Estimates, from a fitted model

ML-estimated band gap [eV]:
Mo0.4W0.6S2, 2.03
BaGdAgTe3 (Cmcm), 1.46
Eu3WO6Br3, 2.50
P0.95As0.05O2, 5.97
NaLa2NbO6, 3.98
SbTeMn (#14), 0.63
Ti0.9Nb0.1S3, 0.92
BrEu3O8Si2, 2.99
Ge0.5Sn0.5S, 1.37
Mn0.85Zn0.15GeN2, 2.69
CsCaLu2S2Br5, 4.07
K2Cs2Hf3Se14, 1.97
MnCd3Ga2FeO9, 2.19
BaAl2Si3O10 (C222), 7.24
Tb4Ti(TeO)4, 0.15
CoAs0.97Se0.03S, 0.57
TiSnS3, 0.80
AuLiSe4, 1.05
ZnSm2S4, 2.69
AuO, 1.09
Cu0.1Ni0.9O, 3.02
Cu1.56Li0.44SnS3, 1.30
LaGeTe3, 0.78
C4F19Cs19Hg7N4Se19, 2.36
Si0.9Ge0.1C, 2.86
Li2CdSi2Se6, 2.92
Sr0.05Ca0.95La2Ti3O10, 3.40
Sr3Fe0.6Nd1.4O5Cl2, 2.53
NaAg3TiO4, 2.22
NaYbP2Se6, 1.33
Al3O3(VO4), 3.74
LaAu0.156Se1.794, 1.44